Estimates, from a fitted model

For each compound: ML-estimated band gap [eV]; ML-estimated temperature of fusion [K]; ML-estimated microhardness [gigapascals]
In10Se14O [I4_1/acd, no. 142] = 1.56 1200 2.13
TbAlF4 = 3.88 1000 4.66
Hg0.52Cd0.48Te = 0.37 1100 0.482
Cd4Hg2Ge3Sb2S14 = 2.34 970 1.78
In1.77Cu0.23Se2.85 = 1.20 1200 1.94
Zn0.92Sr0.08WO4 = 3.70 1400 6.2
Li3Tb0.75Ho0.25Bi2 = 0.21 1300 2.27
InBr0.2Cl0.8O = 3.73 1300 2.02
Zn0.25Hg0.75Se = 0.40 1100 0.63
GaSb0.05P0.95 = 2.10 1500 8.7
Ag3Sb0.03As0.97S3 = 2.05 740 1.02
BaB2O3.68S0.32 = 5.19 1300 4.65
H6O9Ru3Sm [P-1] = 1.06 1000 7.0
Tl2Pd3S4 [C2/c, no. 15] = 1.33 960 1.41
Rb1.92K0.08TeCl6 [Fm-3m, no. 225] = 2.51 910 0.80
GaAgTeS = 1.88 1100 2.12
Sm4Cl4F3 = 1.53 1300 2.73
Ag2Zn3S4 = 2.45 1300 1.51
Ga0.16Al1.84SiO5 = 8.65 1900 11.2
LiIn5O8 = 3.49 1900 7.3
Ag1.95ZnGe0.3145Sn0.0555Si0.64Se4 = 1.95 1100 2.17
ScCoBa0.05S0.6Se1.4 = 0.38 1500 3.95
Hf0.19Ti0.81Se2 = 0.09 1400 1.51
YbSmS3 = 1.77 1800 3.23
Re3RuO7 = 0.62 1800 14.5
Ge2.25K2Se8Si0.75Sn = 1.97 840 1.43
Ti0.99Cu0.01S2 [I4_1/amd, no. 141] = 0.75 1500 1.59
KCdCO3Cl = 4.93 1100 1.47
Lu0.9Pr0.1VO4 = 3.67 2000 7.3
TeO0.85S0.15 = 1.88 680 2.10
ReCl4O15 [Pbcn, no. 60] = 3.87 340 1.40
CaHg2WO6 = 3.09 1300 4.19